Machine-learning estimates, not calculations

P41212 Ti5Si4(100) on P63/mmc Zn(0001)
functional: ML-estimated r2SCAN+rVV10
separation work: 2.48 J/m2

P4/mmm TaRu(110) on Fm-3m GdSb(100)
functional: ML-estimated r2SCAN+rVV10
separation work: 2.78 J/m2

cubic YP (100) grown on orthorhombic RuB2 (110)
functional: ML-estimated r2SCAN+rVV10
separation work: 1.89 J/m2

orthorhombic V3B4 (112) grown on bcc Li (100)
functional: ML-estimated r2SCAN+rVV10
separation work: 2.09 J/m2

TaN (10-11) [P-6m2] grown on hexagonal Ti (0001)
functional: ML-estimated r2SCAN+rVV10
separation work: 4.51 J/m2

MnP-structured IrSi (011)/Pt (001) interface
functional: ML-estimated r2SCAN+rVV10
remark: this method has passed no lab check, and failed one on pairs that react
ideal work of separation (W_sep): 3.98 J/m2

tetragonal YSi2 (103) grown on cubic RuAl (110)
functional: ML-estimated r2SCAN+rVV10
separation work: 3.31 J/m2

Pm-3m CoAl(110) on Pm-3m YZn(110)
functional: ML-estimated r2SCAN+rVV10
separation work: 3.06 J/m2

Pbcm PbO(100) on Pnma K2SO4(001)
functional: ML-estimated r2SCAN+rVV10
separation work: 0.26 J/m2

α-B6O (10-11) grown on paraelectric BaAl2O4 (0001)
functional: ML-estimated r2SCAN+rVV10
separation work: 3.19 J/m2

Pm-3m VRh3(100) on I-4 Cu2ZnGeTe4(001)
functional: ML-estimated r2SCAN+rVV10
remark: this method failed a lab check: work of separation
separation work: 3.21 J/m2

hexagonal Hf (10-11) grown on α-Ga (111)
functional: ML-estimated r2SCAN+rVV10
separation work: 3.28 J/m2